Machine-learning estimates, not calculations

4H-SiC (P63mc), interstitial Cr next to interstitial F by estimated HSE06 (remark: shallow levels aren't counted) → (0/−1) CTL above the VBM 2.87 eV
2H-MoS2 (P63/mmc), Sb on Mo's site next to Si on Mo's site by ML-predicted HSE06 (remark: shallow levels aren't counted) → (−1/−2) CTL above the VBM 0.77 eV
cubic BN (F4̄3m), complex of a boron vacancy defect and molybdenum at the boron position by ML-estimated HSE06 (remark: shallow levels aren't counted) → (+1/0) CTL above the VBM 1.62 eV
rutile GeO₂ (P4₂/mnm), complex of silicon at the germanium position and sulfur at the oxygen position by ML-predicted HSE06 (remark: shallow levels aren't counted) → (+4/+2) CTL above the VBM 0.6 eV